Estimates, from a fitted model

the silver zirconium antimonide Ag8ZrSb4 has an ML-estimated lattice thermal conductivity of 0.45 W/(m K) at room temperature.